Approximate values: calculated results with some random noise added.

Approximate DFT-r2SCAN | B on Si's site next to interstitial H in Si2N2O (Cmc21) | E(+1/0) - E$_{VBM}$ | -0.04 eV
Modelling P in place of As at the interface of AlAs on GaAs(001) (1.56×10¹⁴ per cm²) with approximate DFT-r2SCAN, one finds that the ΔE$_{seg}$ (AlAs bulk → interface) is -0.02 eV.
For the S-doped a-Ti$_{0.50}$Si$_{0.50}$/Si contact (sample 21, dopant on Si site 2 in plane 3, with 4 Si neighbors), approximate r2SCAN (VASP, relaxed) gives the electron SBH shift as about -0.45 eV.
Approximate DFT-HSE06 | the Mo-O pair (Mo$_{In}$–O$_{i}$) in bixbyite In$_2$O$_3$ | E$_{CBM}$ - E(+1/0) | 0.22 eV
